Approximate values from a learned model for materials that may not exist:

We ran ML-r2SCAN shifted to the HSE06 gap on K9Ac6La2NdO18 (space group C2/m) and found that its Abbe number is 36.1.
We ran ML-r2SCAN shifted to the HSE06 gap on monoclinic barium hydroxide (Ba(OH)2) (space group No. 15) and found that its Abbe number is 53.4.